Estimates, from a fitted model

For each compound: ML-estimated energy gap [eV]; ML-estimated polycrystalline bulk modulus [gigapascals]; ML-estimated linear thermal expansion coefficient [10⁻⁶/K]
CsSmMn0.94Co0.06Se3 is 1.76 27.1 18
TiTl0.6K0.4S2 is 0.79 44.9 19
Ti2Ba3O7 is 3.56 104 12
Cu0.6Ta0.4As2 is 0.83 91 11
Li2ZnSn0.95Pb0.05S4 is 2.69 42.8 10
K2Nb0.9Ta0.1CuS4 is 2.73 21.4 27
NaScS2O6 is 5.65 39.5 18
Ag2ZrS3 is 1.53 55 12
Hg3Sn2Na2Se8 is 1.81 23.0 15
Tb2OSe2 is 2.16 84 12
V2YBO8 is 3.33 128 4.9
Ba6Sn4.63Ag2.37S16 is 1.97 39.0 13
AgHoCaO3 is 3.64 107 7.9
Ca3Ge6N2O12 is 4.32 97 9
Na3Sb0.85P0.15 is 1.09 21.8 30
LuAg(SnSe3)2 is 1.17 41.2 12
Al3.2Fe0.8SiO4 is 2.57 157 7.3
AgRb2IBr2 is 3.35 15.7 34
Ge0.06OPb0.94 is 2.45 33.5 17
Eu4HgGe4S13 is 2.15 42.9 11
TlScSe2O6 is 4.48 32.6 20
CeGa3S6 is 2.27 51 11
Gd2Se0.45O2.55 is 4.00 124 10
Ba0.85Sr0.15BeBr4 is 6.22 20.8 28
InP0.92Sb0.08 is 1.17 67 4.7
ErO8P2Rb3 is 7.18 52 20
LaHo0.8Gd1.2NbO7 is 3.91 131 9
Cu0.2Ag1.8ZnTiS4 (I-4, No. 82) is 1.92 60 7.3
K3P4Li5O14 is 7.46 40.0 22
Zn2CdAs2 is 0.55 62 17
HgLa2Se4 (I-4, No. 82) is 1.66 56 12
Ca3Mn2O5F4 is 2.14 112 14